Learned estimates of DFT results for real and hypothetical materials:

[ML-r²SCAN+rVV10] ordered ZnSe0.75S0.25(11-20) surface (R3m, #160): ionization potential = 6.07 eV
[ML-DFT-r2SCAN] PdPt2 (Fm-3m): resistivity at 300 K = 9.8 μΩ cm
[ML-DFT-r2SCAN] Pd8Zr3Sb4 (Fm-3m, #225): bulk modulus = 143 GPa
[ML-DFT-r2SCAN] SnW3Zr2(10-11) surface (P6_3/mmc, #194): work function = 3.63 eV
[ML-PBE0] bixbyite-type Fe2O3, Mg on the Fe site (remark: further charges may be stable): transition level above valence band (0/-1) = 0.63 eV
[ML-r²SCAN+rVV10 with HSE06 band edges] Pd3Te2(010)/ruthenium monosilicide (100) (remark: this method failed a lab check): electron barrier = 0.42 eV
[ML-r²SCAN+rVV10 with HSE06 band edges] ML MoSSe (Se side down) on a gold(100) electrode (remark: this method failed a lab check): electron barrier = 0.94 eV
[ML-r²SCAN+rVV10 with HSE06 band edges] Pd3B(010)/cesium azide (112) (remark: this method failed a lab check): electron barrier = 2.47 eV
[ML-r²SCANh] ordered ZnBr2.5Cl0.5 (P2_1/m, #11): static permittivity = 6.14
[ML-r²SCAN+rVV10] R-3m KSmS2(10-14) on Pm-3m HoRh(110) (remark: this method failed a lab check): work of separation = 1.27 J/m²
[ML-r²SCAN+rVV10] ZnB2Te3Se (P1, #1): mean electron mass = 0.42 electron masses
[ML-r²SCAN+rVV10] amorphous Zr18Ag30Ge52 (remark: a learned potential made the glass): Young's modulus = 70 GPa
[ML-DFT-r2SCAN] AgCuCo3B2Se7 (P-1, #2): electronic permittivity by r2SCAN = 12.7
[ML-DFT-HSE06] ZnSbO3F (Cm, #8): predicted band gap = 2.84 eV
[ML-r²SCAN with HSE06's shift] amorphous Ta48Al38Zr14 oxide (remark: a learned potential made the glass; this method failed a lab check): predicted Tauc gap = 4.88 eV
[ML-DFT-HSE06] ZrFe3O8(011) surface (Immm, #71), from the bulk band edges: ionization potential = 7.76 eV
[ML-DFT-r2SCAN] Al4Zn2Ir (Cmcm, #63): predicted band gap = 0.00 eV
[ML-DFT-r2SCAN] IrNi2Ba (R3m, #160): energy of formation = -0.10 eV per atom
[ML-r²SCAN+U] Cs10O3Br4 (I4/mmm) (remark: without LO-TO splitting): top optical phonon = 285 cm⁻¹
[ML-DFT-r2SCAN] WLa7Si8O28 (P1, #1): bulk modulus = 104 GPa
[ML-r²SCAN+rVV10] Si10H18S2N2O3 (P2_1/c, #14): mean electron mass = 3.1 electron masses
[ML-DFT-HSE06] PdZnF6 (R-3, #148), S on the F site (remark: further charges may be stable): transition level above valence band (+1/0) = 1.79 eV
[ML-DFT-HSE06] MgSbSe (C2, #5), missing Sb atom (remark: further charges may be stable): transition level above valence band (+1/0) = 0.39 eV
[ML-DFT-r2SCAN] Co12Ga15InMg6 (Cm, #8): bulk modulus = 100 GPa
[ML-DFT-r2SCAN] InPdLu(11-23) surface (P6_3mc, #186): surface energy = 1.27 J/m²
[ML-DFT-r2SCAN] GaH (Cccm), (110) surface: surface energy = 0.25 J/m²
[ML-DFT-r2SCAN] C2H3F2NO (P2_1/c, #14), H–C exchange defect, charge: 0: energy to exchange two nearby atoms = 1.45 eV
[ML-r²SCAN+rVV10] monolayer SnSe2 on TaS2: unrelaxed work of separation = 0.25 J/m²
[ML-r²SCAN+rVV10] Bi3Sr6P(31-2) surface (P2_1/c, #14), from the bulk band edges: ionization potential = 3.25 eV
[ML-r²SCAN+rVV10] BaEr2S4 (Pnma), (100) surface, from the bulk band edges (remark: 4f levels left out): ionization potential = 4.46 eV
[ML-HSE06 + spin-orbit coupling] InP0.75As0.25/In0.6875Ga0.3125As0.25P0.75 heterostructure, (001) orientation, at the in-plane lattice constant of GaAs (remark: this method failed a lab check): hole barrier from the first layer into the second = 0.11 eV
[ML-DFT-r2SCAN] Cs3Au7 (Cmmm): bulk modulus = 40.6 GPa